formula & space group & theory & maximum phonon gap [cm^-1] \\
\hline
AgGe2P3 & Imm2 & ML-r²SCAN+rVV10 & 35 \\
Al3Te5 & P1 & ML-r2SCAN & 69 \\